Rough figures, taken from calculations and perturbed at random

Within approximate HSE06, the Mg_Hf-Ta_Hf pair in polar orthorhombic HfO2 [Pca21] (remark: the host may rearrange around Mg_Hf–Ta_Hf(+2); a lower state of Mg_Hf–Ta_Hf(+2) may be missing; the host may rearrange around Mg_Hf(+1)) is found to have a binding energy (positive if they attract) (Mg_Hf(+1) + Ta_Hf(+1) → Mg_Hf–Ta_Hf(+2)) of 0.75 eV.